Q: What does ML-r²SCAN+rVV10 with HSE06 band edges give for Os(0001) on CaWO4(112) (scheelite structure)?
A: The electron barrier height is 1.61 eV.

Task: estimate the ML-r²SCAN+rVV10 with HSE06 band edges result for Na(110) on ZrO2-ended BaZrO3(001) (cubic perovskite structure).
Answer: electron barrier height 0.13 eV

Q: What does ML-r²SCAN+rVV10 with HSE06 band edges give for the Ir(111)–TiO2-terminated SrTiO3(001) interface?
A: The electron barrier height is 0.64 eV.

Task: estimate the ML-r²SCAN+rVV10 with HSE06 band edges result for Zr(0001) on ZrO2(110) (polar orthorhombic hafnia structure).
Answer: electron barrier height 1.11 eV

Q: What does ML-r²SCAN+rVV10 with HSE06 band edges give for Pb(111) on Li-ended LiAlO2(101) (γ-LiAlO2 structure)?
A: The electron barrier height is 2.81 eV.

Task: estimate the ML-r²SCAN+rVV10 with HSE06 band edges result for the Fe(110)–Sr-terminated SrZrO3(010) interface.
Answer: electron barrier height 1.41 eV

Q: What does ML-r²SCAN+rVV10 with HSE06 band edges give for Sb(0001) on SrF2(110) (fluorite structure)?
A: The electron barrier height is 5.05 eV.

Q: What does ML-r²SCAN+rVV10 with HSE06 band edges give for the Ag(001)–ScN(001) interface?
A: The electron barrier height is -0.10 eV.

Q: What does ML-r²SCAN+rVV10 with HSE06 band edges give for the CuAu(101)–Si-terminated La2SiO5(010) interface?
A: The electron barrier height is 2.66 eV.

Task: estimate the ML-r²SCAN+rVV10 with HSE06 band edges result for the RuAl(110)–rutile-type GeO2(100) interface.
Answer: electron barrier height 0.20 eV

Task: estimate the ML-r²SCAN+rVV10 with HSE06 band edges result for the Au(111)–ZnGa2O4(001) interface.
Answer: electron barrier height 1.74 eV

Task: estimate the ML-r²SCAN+rVV10 with HSE06 band edges result for the Nb(110)–layered boron nitride-type BN(0001) interface.
Answer: electron barrier height 2.60 eV